Machine-learning estimates, not calculations

- P-3m1 Ti2O(10-10)/R3m GeTe(11-20) junction: ML-r²SCAN+rVV10 (remark: this method failed a lab check: work of separation) work of separation per unit area 2.8 J m⁻²
- Pm-3m MgAu(110)/R-3m Bi2Se3(0001) junction: ML-r²SCAN+rVV10 (remark: this method failed a lab check: work of separation) work of separation per unit area 0.6 J m⁻²
- Pmn2_1 Cu2MgSiSe4(110)/Fm-3m CaO(100) junction: ML-r²SCAN+rVV10 work of separation per unit area 0.6 J m⁻²
- P4_2/mnm CrO2(101)/C2/c CaAl4O7(100) junction: ML-r²SCAN+rVV10 (remark: this method failed a lab check: work of separation) work of separation per unit area 1.7 J m⁻²
- Ccce AuSn4(110)/P6/mmm MgB2(10-11) junction: ML-r²SCAN+rVV10 work of separation per unit area 1.5 J m⁻²
- RuAl(110)/orthorhombic perovskite-structured YAlO3(010) stack: ML-r²SCAN+rVV10 (remark: this method failed a lab check: a work of adhesion's change between two substrates) interface separation energy 2.4 J m⁻²
- I-42d ZnSnSb2(110)/F-43m BN(110) junction: ML-r²SCAN+rVV10 work of separation per unit area 0.3 J m⁻²
- Im-3m Mo(100)/P-6m2 WN(10-10) junction: ML-r²SCAN+rVV10 work of separation per unit area 3.7 J m⁻²
- Fd-3m YNi2(110)/R-3m CuCrO2(1-102) junction: ML-r²SCAN+rVV10 (remark: this method failed a lab check: work of separation) work of separation per unit area 2.2 J m⁻²
- P-62m Pd2Ge(10-10) on P-6m2 WC(11-20): ML-r²SCAN+rVV10 work of separation per unit area 3.5 J m⁻²
- I4/mmm MoSi2(001)/F-43m LiZnN(100) junction: ML-r²SCAN+rVV10 (remark: this method failed a lab check: work of separation) work of separation per unit area 1.6 J m⁻²
- F-43m BeS(110)/Fd-3m ZnGa2O4(110) junction: ML-r²SCAN+rVV10 work of separation per unit area 1.4 J m⁻²
- I4_1/amd Mo2N(100)/P6_3/mmc Co(10-10) junction: ML-r²SCAN+rVV10 work of separation per unit area 3.6 J m⁻²
- P4/mmm FePt(001)/P-3m1 PtS2(0001) junction: ML-r²SCAN+rVV10 (remark: this method failed a lab check: work of separation) work of separation per unit area 2.3 J m⁻²
- I4/mcm Ta5Si3(110)/Cmcm Al2TiO5(010) junction: ML-r²SCAN+rVV10 (remark: this method failed a lab check: work of separation) work of separation per unit area 1.8 J m⁻²
- I4_1/a CaZnF4(112)/I222 Ag2BaSnS4(001) junction: ML-r²SCAN+rVV10 work of separation per unit area 0.7 J m⁻²